Calculated results with some random noise added

[approximate DFT-HSE06] zincblende boron nitride, defect pair of Be replacing B and Si replacing B: binding energy Eb (energy released on pairing) for Be(B)[-] + Si(B)[+] -> (Be(B)-Si(B))[0] = 0.92 eV
[approximate DFT-HSE06] hexagonal gallium(III) nitride, defect pair of Ge replacing Ga and Mg replacing Ga: binding energy Eb (energy released on pairing) for Ge(Ga)[+] + Mg(Ga)[-] -> (Ge(Ga)-Mg(Ga))[0] = 0.22 eV
[approximate DFT-HSE06] HZO in Pc, defect pair of Mg replacing Hf and Ti replacing Hf, ordered alloy phase (remark: the host may rearrange around Mg_Hf–Ti_Hf(+2); the host may rearrange around Mg_Hf(+1); a lower state of Mg_Hf(+1) may be missing): binding energy Eb (energy released on pairing) for Mg(Hf)[+] + Ti(Hf)[+] -> (Mg(Hf)-Ti(Hf))[2+] = 0.37 eV
[approximate DFT-HSE06] 4H-silicon carbide, defect pair of O at an interstitial site and O at an interstitial site: binding energy Eb (energy released on pairing) for O(i)[2-] + O(i)[0] -> (O(i)-O(i))[2-] = 1.68 eV
[approximate DFT-HSE06] 2H-molybdenum disulphide in P6_3/mmc, defect pair of Cl replacing S and Se replacing S (remark: Cl_S–Se_S(0) has its parts in two layers): binding energy Eb (energy released on pairing) for Cl(S)[0] + Se(S)[0] -> (Cl(S)-Se(S))[0] = -0.28 eV
[approximate DFT-HSE06] HfO2 in Pca21, Mg on Hf's site next to a vacancy of O: binding energy Eb (energy released on pairing) for Mg(Hf)[2-] + V(O)[+] -> (Mg(Hf)-V(O))[-] = 0.71 eV
[approximate DFT-HSE06] monoclinic zirconium dioxide in P2_1/c, defect pair of C replacing O and Ca replacing Zr (remark: the host may rearrange around C_O–Ca_Zr(+1)): binding energy Eb (energy released on pairing) for C(O)[3+] + Ca(Zr)[2-] -> (C(O)-Ca(Zr))[+] = 2.09 eV
[approximate DFT-HSE06] low quartz (silicon dioxide), defect pair of Al replacing Si and S replacing O: binding energy Eb (energy released on pairing) for Al(Si)[-] + S(O)[0] -> (Al(Si)-S(O))[-] = 0.28 eV
[approximate DFT-HSE06] cubic boron arsenide, defect pair of Be replacing B and C replacing As: binding energy Eb (energy released on pairing) for Be(B)[-] + C(As)[-] + h⁺ -> (Be(B)-C(As))[-] = 0.18 eV
[approximate DFT-HSE06] c-silicon, defect pair of substitutional Au and substitutional B: binding energy Eb (energy released on pairing) for neutral defects = 0.59 eV
[approximate DFT-HSE06] α-aluminum oxide in R-3c, defect pair of Ca replacing Al and Ca replacing Al: binding energy Eb (energy released on pairing) for neutral defects = 1.61 eV
[approximate DFT-HSE06] wurtzite aluminum nitride, defect pair of B replacing Al and Ca replacing Al: binding energy Eb (energy released on pairing) for Fermi level at the conduction band minimum = 0.46 eV
[approximate DFT-HSE06] wurtzite zinc(II) oxide, defect pair of Cl replacing O and a missing Zn atom: binding energy Eb (energy released on pairing) for Cl(O)[+] + V(Zn)[2-] -> (Cl(O)-V(Zn))[-] = 2.09 eV
[approximate DFT-HSE06] zincblende gallium(III) arsenide in F-43m, defect pair of C replacing As and a Ga-on-As antisite defect: binding energy Eb (energy released on pairing) for C(As)[-] + Ga(As)[+] + h⁺ -> (C(As)-Ga(As))[+] = 0.36 eV
[approximate DFT-HSE06] β-Ga2O3 in C2/m, Be on Ga's site next to S on O's site: binding energy Eb (energy released on pairing) for neutral defects = 1.3 eV
[approximate DFT-HSE06] bixbyite In2O3 in Ia-3, Al on In's site next to Hf on In's site: binding energy Eb (energy released on pairing) for Fermi level at the conduction band minimum = 0.03 eV
[approximate DFT-HSE06] beta-silicon nitride, defect pair of B replacing Si and P replacing Si (remark: some electrons of B_Si–P_Si(-4) may be the host's own; B_Si–P_Si(-4) may not be converged; some electrons of P_Si(-3) may be the host's own): binding energy Eb (energy released on pairing) for B(Si)[-] + P(Si)[3-] -> (B(Si)-P(Si))[4-] = -1.12 eV
[approximate DFT-HSE06] zincblende gallium(III) phosphide in F-43m, defect pair of Zn replacing Ga and a missing P atom (remark: v_P can rearrange into a lower defect): binding energy Eb (energy released on pairing) for Zn(Ga)[-] + V(P)[-] -> (Zn(Ga)-V(P))[2-] = -0.12 eV